Values estimated by a neural network for materials that may not exist:

We ran ML-r2SCAN, quasi-harmonic to first order on monoclinic PtSi$_2$O$_6$ (C2) and found that its r2SCAN-calculated average linear thermal expansivity at T = 300 K is 7 ppm/K. When B2O3 (C2/c) is calculated with ML-DFT (r2SCAN), the hole effective mass m$_h$* is 4 m_0. We ran ML-DFT (r2SCAN) on Ba2(PO4)I (P21/c) and found that its electron band mass is 0.5 m_0. When the tetragonal Ba$_3$TiS$_5$(001)/cubic BaSnO$_3$(110) interface is calculated with ML-r2SCAN+rVV10 with HSE06 band edges, the VBO (film relative to the substrate) is 2.7 eV. We ran ML-r2SCAN+rVV10 with HSE06 band edges on a Sb substitutional on Se in triclinic ScPSe$_3$S (P$\bar{1}$) (remark: further charges may be stable) and found that its charge-state transition level (0/-1) referenced to the VBM is 1.3 eV. We ran ML-RPBE on a (100) slab of orthorhombic Ni$_8$Tc$_6$Zr$_3$As$_6$ (Pbam) and found that its RPBE adsorption energy of CO is -1.8 eV. When Sr(111) in contact with BN(110) (zinc blende type) is calculated with ML-r2SCAN+rVV10 with HSE06 band edges, the electron barrier height is 1.7 eV. We ran ML-DFT (r2SCAN) on a (001) slab of orthorhombic Cu$_3$BeMg$_4$ (Pmm2) and found that its E$_{surf}$ is 0.8 J m-2. When tetragonal Ba$_2$ZnN$_2$(110) deposited on tetragonal SnO$_2$(110), lattice match 4 is calculated with ML-r2SCAN+rVV10 (remark: this method failed a lab check), the interface separation energy is 1.3 J m-2. When the a-Tb$_2$O$_3$–3C-SiC interface is calculated with ML-r2SCAN with hybrid band edges (remark: a learned potential made the glass; this method failed a lab check; 4f levels left out), the CBO (insulator relative to the semiconductor) is 2.6 eV. We ran ML-r2SCAN with HSE06's shift on a-Al$_{0.85}$Sc$_{0.15}$O$_{1.5}$ (remark: a learned potential made the glass; this method failed a lab check) and found that its estimated optical band gap E$_g$ from the Tauc plot is 6.0 eV. When F-43m ZnS(111)A on I4/mmm Sr2ZnN2(001), fit 2 is calculated with ML-r2SCAN+rVV10 with HSE06 band edges, the VBO (film relative to the substrate) is -1.2 eV. When MgFe3Ni12Ru2 (P4mm) is calculated with ML-DFT (r2SCAN), the shear modulus is 97 GPa. When AgMg(110) in contact with TiO2-ended cubic perovskite-structured BaTiO$_3$(001) is calculated with ML-r2SCAN+rVV10 with HSE06 band edges, the electron barrier height is -0.1 eV. We ran ML-DFT (r2SCAN) on a dilute Mn solute in Ru (P63/mmc) and found that its heat of solution ΔH$_{sol}$ from the pure element is 0.1 eV. We ran ML-DFT (r2SCAN) on a (111) slab of cubic Fe$_2$Mo (Fd$\bar{3}$m) and found that its vacuum work function is 4.2 eV. We ran ML-r2SCAN+rVV10 with HSE06 band edges on Ni(111) in contact with rhombohedral perovskite-structured LaAlO$_3$(10$\bar{1}$0) and found that its electron barrier height is 2.0 eV. When a Sn vacancy in tetragonal SnPdBaS$_4$ (I4/mcm) (under the most favorable growth conditions for the defect) is calculated with ML-r2SCAN+rVV10 with HSE06 band edges (remark: further charges may be stable), the midgap formation energy is 2.5 eV. We ran ML-hybrid DFT (HSE06) on triclinic CeNaP$_2$S$_6$ (P$\bar{1}$) and found that its estimated band gap is 3.4 eV. We ran ML-r2SCAN+rVV10 on rhombohedral Sc$_4$SiSe$_3$ (R$\bar{3}$m) and found that its incompressibility is 85 GPa. We ran ML-r2SCAN+rVV10 with HSE06 band edges on an orthorhombic CuTe(001) contact on antifluorite K$_2$S(111) (remark: this method failed a lab check) and found that its electron barrier height is 2.8 eV. We ran ML-r2SCAN+rVV10 on La(111) on Ti-ended Ti2GaC(0001) (211 MAX structure) (remark: this method failed a lab check) and found that its work of interfacial separation per unit area is 2.9 J m-2. We ran ML-r2SCAN+rVV10 with HSE06 band edges on I41/amd BaCu2O2(001) on P4/nmm Bi2OS2(001) and found that its VBO (film relative to the substrate) is 0.2 eV. When cubic MgSe (magnesium selenide) (Fm$\bar{3}$m) is calculated with ML-DFT (r2SCAN), the incompressibility is 66 GPa.